# Neural-network predictions for possibly hypothetical materials

ML-r²SCAN run on Ni2Ge in contact with AlAs(110) finished: interface energy per unit area = 1.12 J m-2
ML-r²SCAN run on RuO2 in contact with InGaP2(001) finished: interface energy per unit area = -2.03 J m-2
ML-r²SCAN run on AuCu in contact with H-terminated diamond(100) finished: interface energy per unit area = 1.11 J m-2
ML-r²SCAN run on PdCoO2 in contact with Si(111) finished: interface energy per unit area = -5.09 J m-2
ML-r²SCAN run on LaIr2 on AlSb(001) finished: interface energy per unit area = 0.25 J m-2
ML-r²SCAN run on Cd in contact with InP(100) finished: interface energy per unit area = 0.52 J m-2
ML-r²SCAN run on TiAl3 in contact with diamond(111) finished: interface energy per unit area = 2.94 J m-2
ML-r²SCAN run on Hf2Pd in contact with InGaP2(001) finished: interface energy per unit area = -0.23 J m-2
ML-r²SCAN run on Pd2Si on GaSb(110) finished: interface energy per unit area = 0.61 J m-2
ML-r²SCAN run on ZrNi in contact with GaSb(110) finished: interface energy per unit area = 0.14 J m-2
ML-r²SCAN run on TiIr in contact with Si(111), with F segregation finished: interface energy per unit area = -0.79 J m-2
ML-r²SCAN run on ScPt in contact with AlGaAs2(001) finished: interface energy per unit area = 0.42 J m-2